# Properties predicted by machine learning for known or invented materials (not first-principles results)

formula, theory, remark, ΔVT [V]
amorphous SiO2/HfO2 with an oxide layer of 75% Lu and 25% Mg, ML-r2SCAN meta-GGA, a learned potential made the glass; this method failed a lab check; the HfO2 is largely crystalline, -0.264
amorphous SiO2/HfO2 stack with an oxide layer whose cations are 75% lithium and 25% europium, ML-r2SCAN meta-GGA, a learned potential made the glass; this method failed a lab check; the HfO2 is largely crystalline, -0.770
amorphous SiO2/HfO2 gate stack with 10.9×10¹⁴ cations/cm² in its 50% Na–50% Sc oxide dipole layer, ML-r2SCAN meta-GGA, a learned potential made the glass; this method failed a lab check; the HfO2 is largely crystalline, -0.969
amorphous SiO2/HfO2 stack with an oxide layer whose cations are 75% europium and 25% beryllium, ML-r2SCAN meta-GGA, a learned potential made the glass; this method failed a lab check; the HfO2 is largely crystalline, -0.345
amorphous SiO2/HfO2 stack with an oxide layer whose cations are 75% rubidium and 25% lanthanum, ML-r2SCAN meta-GGA, a learned potential made the glass; this method failed a lab check; the HfO2 is largely crystalline, -1.813
amorphous SiO2/HfO2 stack with an oxide layer whose cations are 75% germanium and 25% beryllium, ML-r2SCAN meta-GGA, a learned potential made the glass; this method failed a lab check; the HfO2 is largely crystalline, 0.012
amorphous SiO2/HfO2 stack with an oxide layer whose cations are 75% tin and 25% cerium, ML-r2SCAN meta-GGA, a learned potential made the glass; this method failed a lab check; the HfO2 is largely crystalline, -0.168
amorphous SiO2/HfO2 stack with an oxide layer whose cations are 75% thorium and 25% tin, ML-r2SCAN meta-GGA, a learned potential made the glass; this method failed a lab check; the HfO2 is largely crystalline, -0.326
amorphous SiO2/HfO2 stack with an oxide layer whose cations are 50% gadolinium and 50% ytterbium, ML-r2SCAN meta-GGA, a learned potential made the glass; this method failed a lab check; the HfO2 is largely crystalline, -0.374
amorphous SiO2/HfO2 stack with an oxide layer whose cations are 75% radium and 25% tantalum, ML-r2SCAN meta-GGA, a learned potential made the glass; this method failed a lab check; the HfO2 is largely crystalline, -0.950
amorphous SiO2/HfO2 stack with an oxide layer whose cations are 75% aluminum and 25% sodium, ML-r2SCAN meta-GGA, a learned potential made the glass; this method failed a lab check; the HfO2 is largely crystalline, -0.460
amorphous SiO2/HfO2 with an oxide layer of 75% Sc and 25% Ge, ML-r2SCAN meta-GGA, a learned potential made the glass; this method failed a lab check; the HfO2 is largely crystalline, -0.119
amorphous SiO2/HfO2 stack with an oxide layer whose cations are 50% lithium and 50% thallium, ML-r2SCAN meta-GGA, a learned potential made the glass; this method failed a lab check; the HfO2 is largely crystalline, -1.087
amorphous SiO2/HfO2 stack with an oxide layer whose cations are 50% tantalum and 50% praseodymium, ML-r2SCAN meta-GGA, a learned potential made the glass; this method failed a lab check; the HfO2 is largely crystalline, -0.326
amorphous SiO2/HfO2 stack with an oxide layer whose cations are 75% lithium and 25% tellurium, ML-r2SCAN meta-GGA, a learned potential made the glass; this method failed a lab check; the HfO2 is largely crystalline, -0.940
amorphous SiO2/HfO2 stack with an oxide layer whose cations are 75% barium and 25% vanadium, ML-r2SCAN meta-GGA, a learned potential made the glass; this method failed a lab check; the HfO2 is largely crystalline, -1.138